Machine-learning estimates for materials that may not exist:

formula, space group, case, theory, remark, result
Ca₂SnZrO₆, "P2₁/c, No. 14", -, ML-r2SCAN, -, static permittivity 22
Y₆Ni₄Ag₃Ir₂Os₉, "P6̄, No. 174", "neutral vacant yttrium site (Va(Y)), under yttrium-rich conditions", ML-r2SCAN, -, defect formation energy 4.1 eV
Au₆PdCu₃, "P4/mmm, No. 123", -, ML-r2SCAN+rVV10, -, energy of formation 0.0 eV per atom
NbSi₃/HfO₂ interface, -, -, ML-r2SCAN, a learned potential made the glass, unrelaxed work of separation 1.7 J/m²